These calculated values have been blurred a little, so none is exact

approximate HSE06 gives substitutional Al on the Si sublattice next to Cl at a C site in 4H-SiC [P63mc] a complex binding energy, Al_Si(-1) + Cl_C(+3) → Al_Si–Cl_C(+2) of 1.79 eV.
approximate HSE06 gives a nearest-neighbor pair of an O vacancy and Ta at a Zr site in monoclinic ZrO2 an energy gain upon Ta_Zr(+1) + v_O(+1) → Ta_Zr–v_O(+2) of -0.39 eV.
approximate HSE06 gives aluminum replacing a carbon atom paired with nitrogen replacing a carbon atom in cubic diamond (C) a binding energy (positive if they attract) (Al_C(-1) + N_C(-1) → Al_C–N_C(-2)) of 1.13 eV.
approximate HSE06 predicts that Sn occupying one Ga site next to an extra O atom between lattice sites in β-Ga2O3 (remark: Sn_Ga–O_i(+1) is lower with its parts further apart) has an association energy for Sn_Ga(+1) + O_i(0) → Sn_Ga–O_i(+1) of 0.03 eV.
approximate HSE06 predicts that the F_O-Hf_Al complex in α-Al2O3 [R-3c] has a complex binding energy for total charge +1 of 0.44 eV.
approximate HSE06 gives C on O's site next to a vacancy of O in monoclinic HfO2 (remark: C_O–v_O(+6) may not be converged) a binding energy (positive if they attract) (C_O(+4) + v_O(+2) → C_O–v_O(+6)) of -0.45 eV.
approximate HSE06 gives a nearest-neighbor pair of an extra, interstitial H atom and an Al atom occupying a Ga site in wurtzite GaN [P63mc] a binding energy (positive if they attract) (Fermi level at mid-gap) of -0.25 eV.
approximate HSE06 predicts that the Ga_In-F_i pair in bixbyite In2O3 [Ia-3] (remark: Ga_In–F_i(+1) can rearrange into a lower defect; Ga_In–F_i(+1) is lower with its parts further apart; Ga_In–F_i can rearrange into a lower defect; F_i(+1) can rearrange into a lower defect; F_i can rearrange into a lower defect) has a fixed-charge binding energy for Ga_In(0) + F_i(+1) → Ga_In–F_i(+1) of 0.15 eV.